Pd3CoSn4 in P4/mmm, #123 by ML-r2SCAN meta-GGA -> rms band velocity at the Fermi level 6.53 ×10⁵ m/s
Ag2FrAs in C2/c, #15 by ML-r²SCAN+rVV10 shifted to the HSE06 gap -> birefringence in the long-wavelength limit 0.38
NiBaGe2O6 in C2/m, #12 by ML-r2SCAN meta-GGA -> magnetic moment per atom 0.001 Bohr magnetons per atom
Cr3Si16Ir12Ru18W in P3m1, #156 by ML-r2SCAN meta-GGA (remark: probably metallic, and in good metals electrons carry most of the heat) -> minimum lattice thermal conductivity 1.24 W/mK
Rh12PtGa8Sc in Pmn2_1, #31 by ML-r2SCAN meta-GGA -> small-sphere absorption in water over the 400–700 nm range 15.0 μm²/μm³
TiTlCsO3 in Cmcm, #63, temp. 300 K by ML-r2SCAN meta-GGA -> frequency at 90% cumulative lattice thermal conductivity 437 1/cm
Ta2AlInSi6 in P3 by ML-r2SCAN meta-GGA -> spectral width of the hyperbolic regime 0.000 eV
Ga3Pd4Ca2Sb in P-4m2, #115 by ML-r2SCAN meta-GGA -> small-sphere absorption in water over the 700–1350 nm range 3.86 μm²/μm³